Output of a DFT surrogate for possibly hypothetical materials (not first-principles results)

Compound	Functional	Interfacial energy σ [J/m²]
Ge(110)/LaIr2 interface	ML-r²SCAN	0.11